Surrogate-model predictions

With ML-predicted HSE06, we obtain for a nearest-neighbor pair of a Ti atom occupying a Ga site and a C atom occupying a N site in wurtzite GaN (space group P63mc) (remark: shallow levels aren't counted) a +1/0 charge-state transition energy above the VBM of 0.11 eV.